{"formula": "a-Se₄₄Ge₂₆Sb₂₅Te₅", "xc": "ML-r2SCAN+rVV10", "remark": "a learned potential made the glass", "energy of formation [eV atom⁻¹]": -0.09}
{"formula": "a-Ni₇₈H₁₁C₁₁ (2.402 g/cm3)", "xc": "ML-r2SCAN+rVV10", "remark": "a learned potential made the glass", "energy of formation [eV atom⁻¹]": 0.30}
{"formula": "amorphous Al61Hf39 oxynitride with 33% N", "xc": "ML-r2SCAN+rVV10", "remark": "a learned potential made the glass", "energy of formation [eV atom⁻¹]": -2.73}
{"formula": "amorphous Ge84In16 oxide", "xc": "ML-r2SCAN+rVV10", "remark": "a learned potential made the glass", "energy of formation [eV atom⁻¹]": -1.70}
{"formula": "a-Nb₂O₅-ZrO₂-SnO₂-Ga₂O₃ (molar ratio 19.5:37.7:36.5:6.3)", "xc": "ML-r2SCAN+rVV10", "remark": "a learned potential made the glass", "energy of formation [eV atom⁻¹]": -2.72}
{"formula": "amorphous Ba43Al26Mg19Zr12 oxide", "xc": "ML-r2SCAN+rVV10", "remark": "a learned potential made the glass", "energy of formation [eV atom⁻¹]": -3.19}
{"formula": "a-Al₂O₃-BaO-Na₂O-MgO (molar ratio 42.6:31:12.4:14)", "xc": "ML-r2SCAN+rVV10", "remark": "a learned potential made the glass", "energy of formation [eV atom⁻¹]": -3.07}
{"formula": "amorphous Nb44Al25Fe18Ta13 oxide", "xc": "ML-r2SCAN+rVV10", "remark": "a learned potential made the glass", "energy of formation [eV atom⁻¹]": -2.86}
{"formula": "amorphous Co45Fe18Nb28Ta9", "xc": "ML-r2SCAN meta-GGA", "remark": "a learned potential made the glass", "energy of formation [eV atom⁻¹]": 0.07}
{"formula": "a-S₆₅Te₂₈Ag₇", "xc": "ML-r2SCAN+rVV10", "remark": "a learned potential made the glass", "energy of formation [eV atom⁻¹]": 0.13}
{"formula": "a-Te₈₇Zn₁₃", "xc": "ML-r2SCAN+rVV10", "remark": "a learned potential made the glass", "energy of formation [eV atom⁻¹]": 0.01}
{"formula": "amorphous Ti72B17Ga11 oxide", "xc": "ML-r2SCAN+rVV10", "remark": "a learned potential made the glass", "energy of formation [eV atom⁻¹]": -3.03}